Neural-network predictions for known or invented materials (not first-principles results)

According to ML-r2SCAN, a solid solution of tellurium in aluminum at a temperature of 550 K has a grain boundary segregation free energy of -1.09 eV.
According to ML-r2SCAN, Pd in Au at 800 K has a grain boundary segregation free energy of -0.06 eV.
According to ML-r2SCAN, a solid solution of magnesium in cobalt at a temperature of 550 K has a grain boundary segregation free energy of -0.53 eV.
At the ML-r2SCAN level, a solid solution of oxygen in cobalt at a temperature of 850 K shows a grain boundary segregation free energy of -0.99 eV.
At the ML-r2SCAN level, Nb in Ir at 600 K shows a grain boundary segregation free energy of -0.33 eV.
At the ML-r2SCAN level, O in hcp Co at 700 K shows a grain boundary segregation free energy of -0.87 eV.
According to ML-r2SCAN, a solid solution of antimony in silver at a temperature of 850 K has a grain boundary segregation free energy of -0.15 eV.
According to ML-r2SCAN, a solid solution of boron in aluminum at a temperature of 900 K has a grain boundary segregation free energy of -0.75 eV.